At the ML-HSE06 hybrid DFT level, monoclinic FeB4O9 (space group P2/c, no. 13) shows a heat of formation of -2.00 eV/atom.

At the ML-DFT (PBEsol) level, CuNbTe2 (space group P21/m) shows an estimated VBM–CBM gap of 0.00 eV.

According to ML-r2SCAN meta-GGA, the (010) surface of orthorhombic Co5Ir7 (space group Cmmm, no. 65) has an E_surf of 2.52 J m-2.

According to ML-HSE06+SOC, the AlSb0.5625As0.4375/In0.125Al0.1875Ga0.6875As heterojunction, coherently strained to (001)-oriented GaAs (remark: this method failed a lab check) has a CBO (In0.125Al0.1875Ga0.6875As relative to AlAs0.4375Sb0.5625) of 0.01 eV.

At the ML-r2SCAN meta-GGA level, Li4TiMnWO8 (space group P-1) (remark: without LO-TO splitting) shows a highest Γ-point phonon frequency of 789 1/cm.

According to ML-r²SCAN+rVV10, KTlSn2Br6 (space group R3) has an estimated VBM–CBM gap of 2.59 eV.

At the ML-r2SCAN meta-GGA level, Ta19.3Si10.8O69.9 glass (remark: a learned potential made the glass) shows a formation energy of -2.92 eV/atom.

According to ML-r²SCAN+rVV10 with HSE06 band edges, N on Te's site in Cu2ZnGeTe4 (space group I-4) (remark: further charges may be stable) has a transition level ε(0/-) measured from the VBM of 0.03 eV.

According to ML-r2SCAN meta-GGA, amorphous SiO2/HfO2 with an oxide layer of 75% Ga and 25% U (remark: a learned potential made the glass; this method failed a lab check; the HfO2 is largely crystalline) has a Vth shift of 0.070 V.

At the ML-r²SCAN+U level, CeCu3In4O12 (space group Im-3) shows a heat of formation of -1.70 eV/atom.

According to ML-HSE06 hybrid DFT, ZrTiCu (space group I4mm) has an estimated VBM–CBM gap of 0.00 eV.

At the ML-r²SCAN+U level, triclinic La11V12O36 (space group P1, no. 1) shows a hole mass of 7.2 m_0.

According to ML-r²SCAN+rVV10, bilayer BiSbS3 (remark: this method failed a lab check) has a work of separation W_sep of 0.276 J m-2.

At the ML-r2SCAN meta-GGA level, the Sn/ZnO(10-10) metal-semiconductor junction shows an interface energy of 0.75 J m-2.

At the ML-r²SCAN with HSE06 band edges level, the RhSn2/Si(111) metal-semiconductor junction, with segregated Cl (remark: this method failed a lab check) shows a barrier height ΦBn of 0.58 eV.

At the ML-r2SCAN meta-GGA level, the (001) surface of tetragonal C14H13N5O5S (space group P-421m, no. 113) shows an E_surf of 0.08 J m-2.

According to ML-r2SCAN meta-GGA, monoclinic Mg6Zn9Cu2Ge (space group Cm, no. 8) has a plasma energy of 5.05 eV.

At the ML-r2SCAN meta-GGA level, one barium and one tantalum atom with their lattice sites swapped in orthorhombic Ba2Ta2O7 (space group Cmc21, no. 36) (charge: 0) shows a formation energy of a close antisite pair of 4.86 eV.

At the ML-r2SCAN meta-GGA level, tetragonal HfScTc (space group P4/nmm, no. 129) shows a heat of formation of -0.30 eV/atom.

At the ML-HSE06+SOC level, the Ga0.6875In0.3125N/Ga0.25Al0.75N heterojunction, coherently strained to (0001)-oriented GaN (remark: this method failed a lab check) shows a CBO (Al0.75Ga0.25N relative to In0.3125Ga0.6875N) of 1.71 eV.

At the ML-r²SCAN+rVV10 level, carbon-tellurium-selenium-sulfur glass (38 at.% C, 29 at.% Te, 15 at.% Se and 18 at.% S) (remark: a learned potential made the glass) shows a modulus of elasticity in tension of 20.7 GPa.

At the ML-r²SCAN+rVV10 level, triclinic Cs2K2Si3Se2S6 (space group P1, no. 1) shows a me* of 1.22 m_0.

At the ML model of a dielectric-dependent hybrid+SOC level, the Pb0.5Sr0.5ZrO3/KNb0.5Ta0.5O3 heterojunction, coherently strained to (001)-oriented KNbO3 (remark: this method failed a lab check) shows a VBO (Sr0.5Pb0.5ZrO3 relative to KTa0.5Nb0.5O3) of 0.97 eV.

According to ML-r²SCAN+rVV10, amorphous As38Ge36Te26 (remark: a learned potential made the glass) has a dens. of 5.23 g/cc.